{"formula": "ScCeSe3", "sg": "P-31m", "case": "(0001) surface", "xc": "ML-r2SCAN+rVV10", "VBM depth below vacuum [eV]": 4.95}
{"formula": "RbBaNbO4 (001)", "sg": "P2_1/c, No. 14", "case": "from the bulk band edges", "xc": "ML-HSE06", "VBM depth below vacuum [eV]": 5.61}
{"formula": "SrS2(001)/La2Zr2O7(110)", "xc": "ML-r2SCAN+rVV10 with HSE06 band edges", "E_v(SrS2) - E_v(La2Zr2O7) [eV]": 1.66}
{"formula": "NiRh", "sg": "Pmma", "case": "Rh and Ni on each other's sites, charge: 0", "xc": "ML-r²SCAN", "swap energy ΔE_swap for two nearby atoms [eV]": 0.01}
{"formula": "Ag2ZnGeS4", "sg": "I-4", "case": "Al on Zn's site", "xc": "ML-r2SCAN with HSE06 band edges", "remark": "further charges may be stable", "(+1/0) charge transition level above the VBM [eV]": 2.12}
{"formula": "Ba3V2O8(0001)/CaO2(001)", "xc": "ML-r2SCAN+rVV10 with HSE06 band edges", "E_v(Ba3V2O8) - E_v(CaO2) [eV]": -0.07}
{"formula": "amorphous (GeO2)0.832(SiO2)0.091(TiO2)0.061(Bi2O3)0.015", "xc": "ML-r2SCAN with HSE06's shift", "remark": "a learned potential made the glass; this method failed a lab check", "predicted Tauc optical gap [eV]": 5.04}
{"formula": "Sr3Cu2Zn2Bi4 (0001)", "sg": "P-3m1, No. 164", "xc": "ML-r2SCAN+rVV10", "WF [eV]": 4.25}
{"formula": "K2Ga3SiGeTe7", "sg": "I4/m, No. 87", "xc": "ML-r2SCAN+rVV10", "compression modulus [GPa]": 23.3}
{"formula": "Yb2Mn17 (10-11)", "sg": "R-3m, No. 166", "xc": "ML-r²SCAN", "WF [eV]": 3.48}
{"formula": "Dy2Fe14Zn3", "sg": "R3m, No. 160", "xc": "ML-r²SCAN", "remark": "4f levels left out", "predicted VBM–CBM gap [eV]": 0.00}
{"formula": "CsKSiTe2S", "sg": "P-1, No. 2", "xc": "ML-r²SCAN", "compression modulus [GPa]": 11.2}
{"formula": "Ag2BeSnSeS3", "sg": "Cm, No. 8", "xc": "ML-r2SCAN+rVV10", "compression modulus [GPa]": 66}
{"formula": "Ca5In7Si3NiPt4", "sg": "P-3m1, No. 164", "xc": "ML-r²SCAN", "predicted VBM–CBM gap [eV]": 0.00}
{"formula": "GaAs0.125Sb0.875/In0.3125Al0.6875As0.625P0.375 on In0.625Al0.375As(001)", "xc": "ML-HSE06+SOC", "remark": "this method failed a lab check", "E_v(GaAs0.125Sb0.875) - E_v(In0.3125Al0.6875As0.625P0.375) [eV]": 1.05}
{"formula": "AlP0.5625Sb0.4375/In0.25Al0.75As0.4375Sb0.5625 on InP(001)", "xc": "ML-HSE06+SOC", "remark": "this method failed a lab check", "E_v(AlP0.5625Sb0.4375) - E_v(In0.25Al0.75As0.4375Sb0.5625) [eV]": -0.38}